{"formula": "Sr(001) on ZnF2(100) (rutile structure)", "xc": "ML-r2SCAN+rVV10", "remark": "this method failed a lab check", "work of separation [J/m²]": 2.05}
{"formula": "I4/mmm SrGa4(101) on R-3m MgB9N(0001)", "xc": "ML-r2SCAN+rVV10 with HSE06 band edges", "remark": "this method failed a lab check", "electron barrier [eV]": 1.06}
{"formula": "crystalline Zr3Hf on amorphous Al2O3 with 7 O/nm² between them", "xc": "ML-r2SCAN", "remark": "a learned potential made the glass; this method failed a lab check", "effective work function [eV]": 3.44}
{"formula": "Ru3Os on amorphous ZrO2", "xc": "ML-r2SCAN", "remark": "a learned potential made the glass; this method failed a lab check", "effective work function [eV]": 4.49}
{"formula": "V3TeI4H3", "sg": "P1", "xc": "ML-r2SCAN+U+rVV10", "estimated band gap [eV]": 0.74}
{"formula": "4H-SiC(0001) contacted by ScIr", "xc": "ML-r2SCAN with HSE06 band edges", "remark": "this method failed a lab check", "electron barrier [eV]": 1.38}
{"formula": "BaMn(BO3)2", "sg": "R-3", "case": "N on O's site", "xc": "ML-HSE06", "remark": "further charges may be stable", "transition level above valence band (+1/0) [eV]": 1.17}
{"formula": "DyTaO4 (dysprosium tantalate)", "sg": "C2/c, monoclinic", "xc": "ML-r2SCAN", "hole mass [m_e]": 2.13}
{"formula": "Cu3Mg2CsP2", "sg": "R-3m, rhombohedral", "xc": "ML-r2SCAN", "bulk modulus [GPa]": 40.1}
{"formula": "Ar(100) on ZnSe(100)", "xc": "ML-r2SCAN+rVV10 with HSE06 band edges", "valence offset (film less substrate) [eV]": -5.55}
{"formula": "La2MgPtO6", "sg": "P21/c", "case": "F on O's site, in the growth that favours it most", "xc": "ML-r2SCAN with HSE06 band edges", "remark": "further charges may be stable", "formation energy with Fermi level in mid gap [eV]": 1.69}
{"formula": "SnScF5(0 0 1) slab", "sg": "Immm, orthorhombic", "case": "from the bulk band edges", "xc": "ML-r2SCAN", "ionization energy [eV]": 6.42}
{"formula": "melt-quenched amorphous silicon boron phosphorus oxide (B/(Si+B+P) = 0.4, P/(Si+B+P) = 0.14)", "xc": "ML-r2SCAN+rVV10", "remark": "a learned potential made the glass", "density [g/cm³]": 2.12}
{"formula": "Tl2NbAt2Br4", "sg": "I4/mmm", "xc": "ML-r2SCAN+U+rVV10", "energy of formation [eV/atom]": -0.80}
{"formula": "Ba2SrWO6", "sg": "R-3", "case": "interstitial H", "xc": "ML-r2SCAN with HSE06 band edges", "remark": "further charges may be stable", "transition level above valence band (+1/0) [eV]": 3.81}
{"formula": "SiGe(001) contacted by Rh", "xc": "ML-r2SCAN with HSE06 band edges", "remark": "this method failed a lab check", "electron barrier [eV]": 0.77}
{"formula": "F-43m LiAlGe(100) on R-3c InF3(0001)", "xc": "ML-r2SCAN+rVV10 with HSE06 band edges", "valence offset (film less substrate) [eV]": 6.49}
{"formula": "Ti2LiNa3Se6(1 0 0) slab", "sg": "C2/m, monoclinic", "case": "from the bulk band edges", "xc": "ML-HSE06", "ionization energy [eV]": 4.99}
{"formula": "Sn2Ru8Ti3La3", "sg": "Pm-3m, cubic", "xc": "ML-r2SCAN+rVV10", "shear modulus [GPa]": 64}
{"formula": "a-Co–Hf–B (80 at.% Co, 12 at.% Hf and 8 at.% B)", "xc": "ML-r2SCAN", "remark": "a learned potential made the glass", "density [g/cm³]": 9.96}
{"formula": "body-centered tetragonal indium", "case": "single copper impurity atom", "xc": "ML-r2SCAN", "heat of solution from its element [eV]": 0.77}
{"formula": "FeNi2O4(1 0 0) slab", "sg": "Fd-3m, cubic", "xc": "ML-RPBE", "adsorption energy of HCOO by RPBE [eV]": -0.86}
{"formula": "melt-quenched amorphous Ga–Sb–S (11 at.% Ga, 37 at.% Sb and 52 at.% S)", "xc": "ML-r2SCAN+D3", "remark": "a learned potential made the glass", "estimated gap without tail states [eV]": 1.53}
{"formula": "melt-quenched amorphous SiLaON (36.5 at.% Si, 3.6 at.% La, 22.8 at.% O and 37.1 at.% N)", "xc": "ML-r2SCAN", "remark": "a learned potential made the glass", "static dielectric constant": 8.8}
{"formula": "Ni5Co6In8TaMg2(1 1 3) slab", "sg": "P4/mmm, tetragonal", "xc": "ML-r2SCAN", "surface energy [J/m2]": 1.37}
{"formula": "Ga3Sb2P", "sg": "Cmc21, orthorhombic", "xc": "ML-r2SCAN+rVV10", "energy of formation [eV/atom]": -0.26}
{"formula": "Fm-3m CoSi2(111) on Fm-3m MgO(100)", "xc": "ML-r2SCAN+rVV10", "remark": "this method failed a lab check", "work of separation [J/m²]": 0.78}
{"formula": "V2Tl5O12", "sg": "C2, monoclinic", "xc": "ML-r2SCAN+U", "hole mass [m_e]": 5.2}
{"formula": "amorphous Hf45Al39Si16 oxide", "xc": "ML-r2SCAN", "remark": "a learned potential made the glass", "static dielectric constant": 12.1}
{"formula": "ZrTiO4 (zirconium titanate)", "sg": "I41/a, tetragonal", "case": "(0 0 1) facet, from the bulk band edges", "xc": "ML-r2SCAN", "ionization energy [eV]": 7.90}
{"formula": "AlxGa1−xAs (x = 0.125)/InxAl1−xP (x = 0.0625) interface grown on InP(001)", "xc": "ML-HSE06+SOC", "remark": "this method failed a lab check", "electron barrier from the first layer into the second [eV]": -0.01}
{"formula": "amorphous Te20As9Se71", "xc": "an ML model of a learned potential", "density [g/cm³]": 4.56}